Estimated by a model fitted to DFT

| Compound | Space group | System | Method | Remark | Result |
|---|---|---|---|---|---|
| ordered Hf0.5Zr0.5O2 | #7 | Ti–Sb complex (Ti(Hf)–Sb(Zr)), long-range-ordered alloy | ML-hybrid DFT (HSE06) | - | pair binding energy for (Sb(Zr)–Ti(Hf)) (q = +2) from Sb(Zr) (q = +1) + Ti(Hf) (q = +1) (positive if bound) 0.05 eV |
| Si | Fd-3m | Cl migration by the interstitial mechanism, diamond-cubic, charge -1 | ML-predicted DFT (r2SCAN) | - | migration barrier 1.14 eV |
| zinc blende gallium arsenide | #216 | Fe–Si complex (Fe(i)–Si(Ga)) | ML-estimated hybrid DFT (HSE06) | - | pair binding energy for (Si(Ga)–Fe(i)) (q = +1) from Si(Ga) (q = +1) + Fe(i) (q = 0) (positive if bound) 0.08 eV |
| monoclinic hafnia | - | Na–F complex (Na(i)–F(i)) | ML-predicted hybrid DFT (HSE06) | - | pair binding energy for (F(i)–Na(i)) (q = +1) from F(i) (q = 0) + Na(i) (q = +1) (positive if bound) 0.45 eV |
| 2H-aluminum nitride | - | pair made of an interstitial vanadium atom and N-site C | surrogate hybrid DFT (HSE06) | - | pair binding energy for (C(N)–vanadium(i)) (q = +2) from C(N) (q = 0) + vanadium(i) (q = +2) (positive if bound) 2.71 eV |
| diamond-cubic Ge | Fd-3m | interstitial H next to interstitial Li | ML-predicted hybrid DFT (HSE06) | - | pair binding energy for neutral defects (positive if bound) 1.44 eV |
| alpha-aluminum oxide | #167 | Cu–Be complex (Cu(i)–Be(i)) | estimated hybrid DFT (HSE06) | - | pair binding energy for (Be(i)–Cu(i)) (q = +4) from Be(i) (q = +2) + Cu(i) (q = +2) (positive if bound) -1.16 eV |
| ZB indium phosphide | - | P–Ga complex (P(i)–Ga(In)) | ML-predicted hybrid DFT (HSE06) | - | pair binding energy for (Ga(In)–P(i)) (q = -1) from Ga(In) (q = 0) + P(i) (q = -1) (positive if bound) 0.43 eV |
| CaF2 | Fm-3m | O on F's site next to a vacancy of F | ML-predicted hybrid DFT (HSE06) | shallow levels aren't counted | transition level ε(+2/+1) measured from the VBM 1.67 eV |
| 4H-silicon carbide | #186 | F–Sn complex (F(i)–Sn(C)) | estimated hybrid DFT (HSE06) | shallow levels aren't counted | transition level ε(0/-1) measured from the VBM 1.37 eV |
| TiSi2 | Fddd | Au migration by the vacancy mechanism, C54, on Ti's site, paired with a vacancy of Ti | surrogate DFT (r2SCAN) | - | migration barrier 4.57 eV |
| zinc blende Si0.5Ge0.5 | #216 | Na–S complex (Na(i)–S(Ge)), long-range-ordered alloy | surrogate hybrid DFT (HSE06) | - | pair binding energy for neutral defects (positive if bound) 0.7 eV |
| sinoite (disilicon dinitride oxide) | - | Cu–Nb complex (Cu(i)–Nb(Si)) | estimated hybrid DFT (HSE06) | - | pair binding energy for neutral defects (positive if bound) 2.33 eV |
| wurtzite BeO | P63mc | Li on Be's site next to a vacancy of O | estimated hybrid DFT (HSE06) | shallow levels aren't counted | transition level ε(-1/-3) measured from the VBM 9.02 eV |
| wurtzite gallium nitride | #186 | Fe–Cl complex (Fe(Ga)–Cl(N)) | ML-estimated hybrid DFT (HSE06) | shallow levels aren't counted | transition level ε(+2/+1) measured from the VBM 1.22 eV |
| SiO2 | P3221 | Ga migration by the interstitial mechanism, α-quartz, charge +3 | ML-estimated hybrid DFT (HSE06) | - | migration barrier 0.2 eV |